Surrogate-model predictions

[ML-predicted HSE06 hybrid DFT] α-Al2O3 [R-3c], Hf on Al's site next to P on Al's site: pairing energy (Fermi energy at the conduction band edge, energy released on pairing) = 2.17 eV